{"compound": "IrSbN", "space_group": "P21/c", "method": "ML-DFT (r2SCAN)", "static εr": 25.8}